# Approximate values from a learned model for possibly hypothetical materials (not first-principles results)

Crystal & Functional & Remark & Work of separation W_sep [J m-2] \\
\hline
cubic potassium selenide (111) on top of cubic tantalum nitride (100), fit 2 & ML-r2SCAN+rVV10 & this method failed a lab check & 0.37 \\
monoclinic alumina(100) on top of rhombohedral cesium oxide (0001) & ML-r2SCAN+rVV10 & this method failed a lab check & 0.24 \\